To the reader: each result here is what a machine-learned model estimates the named functional would give, not a calculation or measurement. Some random noise has been added.

In ML-HSE06 hybrid DFT, the pairing energy (energy released on pairing) for neutral defects associated with the Ni–Ni complex (Ni_Al–Ni_i) in alpha-Al2O3 (R-3c, No. 167) is 2.05 eV.
Evaluating the binding energy (positive if they attract) (between neutral defects) for Sr on Si's site next to interstitial Ru in diamond cubic Si (Fd-3m) with ML-HSE06 hybrid DFT gives 2.6 eV.
In ML-HSE06 hybrid DFT, the binding energy (positive if they attract) (between neutral defects) associated with interstitial vanadium next to interstitial Zr in zinc-blende SiGe (F-43m, an ordered alloy) is about 1.3 eV.
The predicted interstitial trapping energy (energy before capture minus energy after, neutral charge states throughout) for the defect in Ge made by adding an interstitial Au atom to the vacancy-dopant cluster CV, using ML-HSE06 hybrid DFT, is 5.1 eV.
In this work, the interface segregation energy for Se on the Si sublattice at the SiGe (110) face beneath a layer of LaSi2 (remark: an idealized interface) at the ML-r2SCAN meta-GGA level is -3.83 eV.
The short answer is that the ML-HSE06 hybrid DFT total neutral-cluster binding energy for a vacant site bordered by two B and two In in substitutional positions in diamond-cubic germanium (Fd-3m, no. 227) is 2.1 eV.
If ML-HSE06 hybrid DFT is used for a zirconium–molybdenum defect pair (Zr<sub>Si</sub>–Mo<sub>i</sub>) in silicon-I, the resulting binding energy (positive if they attract) (between neutral defects) is 1.6 eV.
Applied to substitutional Mg sitting between the NbRh3 (relaxed from COD 1539040) film and the Si (001) surface (remark: an idealized interface), ML-r2SCAN meta-GGA gives the bulk-to-interface transfer energy (dopant energy at the best interface site minus that in the semiconductor) as about -3.40 eV.
If you need the interfacial segregation energy for one H atom in an interstitial position where a-Y0.8Sr0.2O1.4 meets Si (001) (remark: an idealized interface; a learned potential made the glass), ML-r2SCAN meta-GGA gives -0.3 eV.
With ML-HSE06 hybrid DFT, the binding energy of the complex for neutral defects (positive means attraction) for a Mg substitutional adjacent to Al at an interstitial site in diamond-cubic Ge is about 2.0 eV.
Estimated pair binding energy (neutral pair from neutral constituents, positive means attraction) for a complex of selenium at the germanium position and a hafnium interstitial (Se_Ge–Hf_i) in zinc-blende SiGe (F-43m, ordered arrangement of the alloy atoms) (ML-HSE06 hybrid DFT): 1.3 eV.
ML-r2SCAN meta-GGA predicts the interfacial segregation energy (energy at the preferred interface site, taking the semiconductor interior as zero) for the ZrSi2/Ge (001) interface with Na at an interstitial site (remark: an idealized interface) to be -1.6 eV.
The ML-HSE06 hybrid DFT functional places the pairing energy for neutral pair from neutral constituents (positive = bound) for a Cr–Ru defect pair (Crᵢ–Ru_Ge) in zinc-blende SiGe (chemically ordered alloy) at about 1.8 eV.
For interstitial manganese paired with rhenium on a lattice site in diamond cubic Si, ML-HSE06 hybrid DFT gives the pairing energy for neutral pair from neutral constituents (positive = bound) as 1.88 eV.
For a system consisting of the vacancy-centred P3TeV cluster in Ge, the ML-HSE06 hybrid DFT total binding energy (energy released on assembling the neutral cluster from isolated neutral defects) is about 7.0 eV.
